Predictions of a model fitted to DFT for materials that may not exist (not calculations).

With ML-HSE06, we obtain for the (011) surface plane of Bi<sub>2</sub>GeS<sub>4</sub> (Pnma) (from the bulk band edges) an ionization energy of 5.67 eV.